Estimated by a model fitted to DFT

With surrogate HSE06, we obtain for Cl at an interstitial site paired with an extra Li atom between lattice sites at nearest-neighbour distance in diamond cubic Si (Fd-3m) (remark: shallow levels aren't counted) a ε(+2/+1) above the valence band maximum of 0.67 eV.
With ML-estimated HSE06, we obtain for Cu at an interstitial site and substitutional Ti on the Mg site side by side in rock-salt MgO (remark: shallow levels aren't counted) a +2/+1 level, VBM-referenced of 4.21 eV.
With surrogate HSE06, we obtain for B substituting for Hf immediately neighbouring C occupying one O site in Hf0.5Zr0.5O2 in hafnia's polar orthorhombic form, with Hf and Zr in alternate (001) planes (remark: shallow levels aren't counted) a thermodynamic +1/-3 level above the valence band of 3.7 eV.
Calculations on the nearest-neighbour pair of F at an interstitial site and the P_Hf substitutional defect in baddeleyite-type HfO2 with surrogate HSE06 yield a binding energy (positive if they attract) (P_Hf(+1) + F_i(-1) → P_Hf–F_i(0)) of 0.91 eV.